Provenance: each value below was estimated by a machine-learned model emulating the named method, and none was calculated or measured. Some random noise has been added.

The entry for NiAl(110) deposited over 7.9 atoms/nm² of N on Al-ended Ti2AlC(0001) (211 MAX structure) (remark: not checked against measurements) records the ML-estimated r2SCAN relaxed work of adhesion as 1.7 J/m².
As for Ba(110) deposited over 5.6e14 atoms/cm² of C on Co2Si-type Ni2Si(210) (remark: not checked against measurements), the work of separation (relaxed separated slabs minus the joined interface, per unit area, with the impurity on its preferred side) with ML-estimated r2SCAN comes out at 1.7 J/m2.
The ML-estimated r2SCAN functional places the impurity-modified work of separation for Cr(110) on rock salt-type NbN(110) with 3.1 atoms/nm² of O trapped beneath the film (remark: not checked against measurements) at 3.00 J/m2.
Within the ML-estimated r2SCAN approximation, the work of separation for a layer of Cd(0001) on a substrate of B-ended Mo2B(001) (CuAl2 structure) with 11.4 atoms/nm² of S sandwiched between them (remark: not checked against measurements) takes the value 0.6 J/m2.
Note that the ML-estimated r2SCAN work of separation for Ag(111) on rock salt-type TiN(110) with 8.6e14 Al atoms per square centimetre where the two meet (remark: not checked against measurements) is about 2.2 J/m2.
In this work, the relaxed interfacial work of separation for CuPd(110) in contact with PbF2(111) (fluorite structure) across an interface containing a sheet density of 4.2e14 P atoms per cm² (remark: not checked against measurements) at the ML-estimated r2SCAN level is about 0.2 J/m2.
Method: ML-estimated r2SCAN; property: relaxed separation work; structure: Ag(111) bonded to rutile-type IrO2(110) with 6.4 atoms of F per square nanometre in between (remark: not checked against measurements); value: about 1.47 J/m2.
ML-estimated r2SCAN puts the work of separation for the Nb(110)/HfSi(210) (FeB structure) interface with 3.8 N atoms per square nanometre (remark: not checked against measurements) at 3.18 J/m².
Here the relaxed work of separation (cost per unit area of detaching the film, with the impurity on the more favourable face) for Al3Sc(111) in contact with NbB(010) (CrB structure) across an interface containing O impurities at 4.8e14 cm⁻² (remark: not checked against measurements) is given by ML-estimated r2SCAN as about 2.7 J/m2.
Question: For the interface between Cr(110) and TaC(110) (rock salt structure) containing 1/4 ML of C (remark: this method has passed no lab check, and failed one on pairs that react), what is the relaxed adhesion energy (work per area to split the interface, minimized over which surface keeps the impurity) in ML-estimated r2SCAN+rVV10? Answer: about 4.1 J/m².
In the ML-estimated r2SCAN description of Al(001) in contact with Al2O3(0001) (corundum structure) across an interface containing 8.2 atoms of C per square nanometre (remark: not checked against measurements), the work of separation after relaxation is 1.02 J/m2.
The value we adopt for the ML-estimated r2SCAN+rVV10 relaxed work of separation of an interface holding an amount of F equivalent to 1/3 ML between Cu(111) and β-YF3-type YF3(010) (remark: this method failed a lab check: a work of adhesion's change between two substrates) is 0.86 J/m2.
For Ag(111) on ε-TaN-type TaN(10-11) with 6.6e14 atoms/cm² of Mn where the two meet (remark: this method has passed no lab check, and failed one on pairs that react), the work of separation after relaxation expected from ML-estimated r2SCAN+rVV10 is 2.5 J/m2.
We report the ML-estimated r2SCAN work of separation (relaxed separated slabs minus the joined interface, per unit area, with the impurity on its preferred side) for the TiAl(101)/fluorite-type CaF2(111) interface after the addition of 11.8 atoms of Mn per square nanometre (remark: not checked against measurements) as 0.8 J/m².
The ML-estimated r2SCAN value of the relaxed adhesion energy (work per area to split the interface, minimized over which surface keeps the impurity) for Rh(001) on In2O3(110) (bixbyite structure) with S at 3/4 monolayer coverage trapped beneath the film (remark: not checked against measurements) is 0.1 J/m².
